These calculated values have been blurred a little, so none is exact.

Approximate r²SCAN with HSE06 band edges puts the p-type Schottky barrier height for the 6H-SiC (000-1)/IrSn₂ interface (remark: this method failed its lab check) at 1.54 eV.
The table lists the approximate r²SCAN+rVV10 with HSE06 band edges p-type Schottky barrier height for a MnIr (112) [P4/mmm] contact on PtO₂ (010) [Pnnm] (remark: this method failed a lab check: a barrier's change between two metals on one substrate) as 1.34 eV.
Within the approximate r²SCAN with HSE06 band edges approximation, the p-type Schottky barrier height for crystalline HfTaC2 on amorphous HfO2 (remark: a learned potential made the glass; doubtful) takes the value about 3.60 eV.
The p-type Schottky barrier height for a W₂C (101) [Pbcn] contact on CaZn₂As₂ (0001) [P-3m1] (remark: this method failed a lab check: a barrier's change between two metals on one substrate), according to approximate r²SCAN+rVV10 with HSE06 band edges, is -0.02 eV.
For the hole barrier height of amorphous Al2Ti2O7 on SiGe3 (remark: a learned potential made the glass; this method failed its lab check), approximate r²SCAN with hybrid band edges yields about 4.0 eV.
